formula  space group  system  method  remark  result
SrSn0.25Ti0.75O3/Sr0.5Ca0.5Sn0.25Ti0.75O3 on SrTiO3(001)  -  -  an ML model of a dielectric-dependent hybrid with spin–orbit coupling  this method failed a lab check  valence band discontinuity ΔEv (positive if higher in SrSn₀.₂₅Ti₀.₇₅O₃) 0.10 eV
ScYSi₂O₇  C2  Sc diffusion via vacancies, ion charge: 2, path: the easiest  ML-r2SCAN on a learned potential's paths  -  activation energy for migration 2.15 eV
BeNa₂GeSe₂S₂  Fmm2  vacancy on the Na sublattice  ML-hybrid DFT (HSE06)  further charges may be stable  (0/-1) defect level above the top of the valence band 0.35 eV
tetragonal BaNb₇O₉(001) contact to cubic MgAl₂O₄(100)  -  -  ML-r2SCAN+rVV10 with HSE06 band edges  this method failed a lab check  Schottky barrier Φn 2.63 eV
KBa2F5  P21  -  ML-DFT (r2SCAN)  -  bulk modulus K 43.1 GPa
largely disordered AgPb on amorphous Al2O3  -  -  ML-DFT (r2SCAN)  a learned potential made the glass  work of separation W_sep without relaxation 0.35 J/m²
NaSbO₃–K₀.₅Ag₀.₅NbO₃ heterointerface on LaScO₃(001)  -  -  an ML model of a dielectric-dependent hybrid with spin–orbit coupling  this method failed a lab check  conduction band discontinuity ΔEc (positive if higher in K₀.₅Ag₀.₅NbO₃) 0.79 eV
Ge12IrRu3Rh2  Pmmm  -  ML-DFT (r2SCAN)  -  ħω_p 3.03 eV
ZnSrNF  R3m  -  ML-DFT (r2SCAN)  -  electronic contribution to the dielectric constant 4.20
InAl₅Ge  P4/mmm  (101) slab  ML-DFT (r2SCAN)  -  surface energy per unit area 0.72 J/m²
Na2S2  P-62m  -  ML-r2SCAN+D4  -  estimated bandgap energy 1.50 eV
ZrNi₂Si₂ contact on GaP(110)  -  -  ML-r2SCAN with HSE06 band edges  this method failed a lab check  Schottky barrier Φn 1.18 eV